## wurtzite-type GaN(10−10) covered by Pd(111)
ML-r2SCAN+rVV10 with HSE06 band edges results
n-type Schottky barrier: 1.8 eV

## (101) ErCo2Ta2 surface (I4/mmm)
ML-r2SCAN results
E_surf: 2.4 J m-2

## rhombohedral BaTiO3(11-20)/BaCu2O2(001) interface, coincidence cell 2
ML-r2SCAN+rVV10 with HSE06 band edges results
valence band offset of BaTiO3 with respect to BaCu2O2: -2.2 eV

## (10-1) MoSiAs surface (C2/m)
ML-RPBE results
RPBE-calculated oxygen adsorption energy ΔE_O*: -0.3 eV

## non-crystalline 91.9GeO2·8.1Y2O3
ML-r2SCAN results
remark: a learned potential made the glass
DC dielectric constant: 8

## (001) Ba2Zr24Ta5N39 surface (P2/m)
ML-r2SCAN results
E_vac − EF: 1.9 eV

## amorphous Al51Ti35Sb14 oxide
ML-r2SCAN+rVV10 results
remark: a learned potential made the glass
E_form: -3.0 eV per atom

## non-crystalline 89.5ZrO2·5.5Al2O3·5Y2O3
ML-r2SCAN with HSE06's shift results
remark: a learned potential made the glass; this method failed a lab check
predicted Tauc gap energy ET: 5.2 eV

## Gd2Ir3Al9 (Cmcm)
ML-r2SCAN results
modulus of rigidity (G): 91 GPa

## CaHo2S4 (Pnma)
ML-HSE06+D3 results
remark: 4f levels left out
predicted energy gap: 2.5 eV

## C10H5Br2NO2 (P-1)
ML-r2SCAN+rVV10 results
predicted energy gap: 2.4 eV

## (100) LiPd2Ge surface (Fm-3m)
ML-r2SCAN results
E_vac − EF: 3.8 eV

## BeZn3Hg4Se2O6 (P3121), evaluated at temperature T = 300 K
ML-r2SCAN+rVV10 results
lattice contribution to thermal conductivity in the isotopically pure limit: 1.5 W m-1 K-1

## non-crystalline Ga17Ge8Si55Te20
ML-r2SCAN+rVV10 results
remark: a learned potential made the glass
tensile modulus: 72 GPa

## MgMnAu4O8 (F-43m)
ML-r2SCAN results
predicted energy gap: 0.4 eV

## interface of Ge0.03125Si0.96875 with GaSb0.375P0.625 on a (110) Ge substrate
ML-HSE06 + SOC results
remark: this method failed a lab check
valence band offset of Si0.96875Ge0.03125 with respect to GaP0.625Sb0.375: -0.3 eV